Surrogate-model predictions

[estimated r²SCAN+rVV10] fcc Pd (110) on cation-ordered rock-salt Li3NbO4 (110) (remark: this method failed a lab check: work of separation): work of separation = 0.9 J/m²
[estimated r²SCAN+rVV10] α-MoGe2 (101) on hexagonal Pt2Ge (10-10): work of separation = 3.1 J/m²
[estimated r²SCAN+rVV10] hexagonal NiSb (0001) on tetragonal Ti4O5 (001): work of separation = 2.4 J/m²
[estimated r²SCAN+rVV10] cubic Ta3Al2C (110) on pyrochlore Bi2Ir2O7 (110): work of separation = 4 J/m²
[estimated r²SCAN+rVV10] cubic Fe (110) on orthorhombic Ag3Sn (100): work of separation = 2.8 J/m²
[estimated r²SCAN+rVV10] cubic BAs (111)B on hexagonal InGaO3 (0001): work of separation = 3.1 J/m²
[estimated r²SCAN+rVV10] Cmcm LaRh(010) on F-43m ZnSe(110) (remark: this method failed a lab check: work of separation): work of separation = 1 J/m²
[estimated r²SCAN+rVV10] hexagonal NiAs (10-11) on monoclinic Gd3BiO3 (20-1) (remark: this method failed a lab check: work of separation): work of separation = 2.1 J/m²
[estimated r²SCAN+rVV10] orthorhombic Ag3AsS4 (010) on trigonal CaMg2As2 (10-11): work of separation = 0.6 J/m²
[estimated r²SCAN+rVV10] cubic PbS (100) on cubic TiCoSb (110): work of separation = 1.5 J/m²
[estimated r²SCAN+rVV10] CsCl-type HoHg (110) on α-B6O (01-12) (remark: this method failed a lab check: work of separation): work of separation = 3.1 J/m²
[estimated r²SCAN+rVV10] rock-salt InTe (100) on cubic HoTe (100): work of separation = 1.1 J/m²
[estimated r²SCAN+rVV10] cubic LaPt2 (110) on bcc Cs (110): work of separation = 0.8 J/m²
[estimated r²SCAN+rVV10] tetragonal Pt3Ge (112) on hexagonal Hf (0001): work of separation = 5.3 J/m²
[estimated r²SCAN+rVV10] orthorhombic perovskite SrRuO3 (100) on face-centered cubic Ag (111): work of separation = 1.4 J/m²
[estimated r²SCAN+rVV10] hcp Er (0001) on CsCl-type HoHg (110): work of separation = 2.3 J/m²
[estimated r²SCAN+rVV10] Ni (111) on a brookite-type TiO2 (110) substrate (remark: this method failed a lab check: a work of adhesion's change between two substrates): work of separation = 1.1 J/m²
[estimated r²SCAN+rVV10] tetragonal TiAlN2 (001) [rock salt (100)] on hexagonal MoSe2 (0001) (remark: this method failed a lab check: work of separation): work of separation = 1.2 J/m²
[estimated r²SCAN+rVV10] Ir (111) on a TiSi-ended Ti5Si3 (0001) substrate (remark: this method has passed no lab check, and failed one on pairs that react): work of separation = 5.2 J/m²
[estimated r²SCAN+rVV10] L12 CuAu3 (100) on orthorhombic CaAg (001): work of separation = 2.6 J/m²
[estimated r²SCAN+rVV10] CsCl-type NdHg (100) on cubic GaSb (100) (remark: this method failed a lab check: work of separation): work of separation = 2.5 J/m²
[estimated r²SCAN+rVV10] tetragonal Y2Ge2O7 (001) on cubic NaBr (100): work of separation = 0.5 J/m²
[estimated r²SCAN+rVV10] monoclinic Ir4Si5 (100) on rhombohedral BaTiF6 (11-20) (remark: this method failed a lab check: work of separation): work of separation = 0.5 J/m²
[estimated r²SCAN+rVV10] hexagonal LiPd (10-10) on tetragonal Mn2Au (103): work of separation = 3.2 J/m²
[estimated r²SCAN+rVV10] hexagonal VB2 (10-12) on L21 Co2MnSn (100): work of separation = 5 J/m²
[estimated r²SCAN+rVV10] monoclinic NbSb2 (10-1) on tetragonal Hf3Ge2 (100): work of separation = 2.1 J/m²
[estimated r²SCAN+rVV10] orthorhombic NiGe (101) on trigonal SnSe2 (0001) (remark: this method failed a lab check: work of separation): work of separation = 1.2 J/m²
[estimated r²SCAN+rVV10] P4/mmm MnPt(001) on P-6m2 NbN(10-10): work of separation = 3.6 J/m²
[estimated r²SCAN+rVV10] P6/mmm SrPd5(11-21) on P63/mmc Ti3AlC2(0001): work of separation = 4.3 J/m²
[estimated r²SCAN+rVV10] P21/m TaSe3(10-1) on P21/m Ir4Si5(001): work of separation = 0.8 J/m²
[estimated r²SCAN+rVV10] tetragonal WB (001) on NaCl-type LaBi (100): work of separation = 1.7 J/m²
[estimated r²SCAN+rVV10] P4/mmm PdHg(101) on P42/mnm ZnF2(110) (remark: this method failed a lab check: work of separation): work of separation = 0.5 J/m²